Estimated by a model fitted to DFT

Crystal, Theory, Remark, Work of separation [J/m²]
Ir2Si(010) (Pnma)/BaZrO3(110) (Pm-3m) junction, surrogate r2SCAN+rVV10, this method failed a lab check: work of separation, 1.56
FePt(001) (P4/mmm)/ScPt3(110) (Pm-3m) junction, surrogate r2SCAN+rVV10, -, 4.6